# Approximate values from a learned model for real and hypothetical materials

single-layer HfS2/Sb(0001) was studied in ML-r2SCAN+rVV10, where its ideal work of separation (unrelaxed) equals 0.3 J m⁻².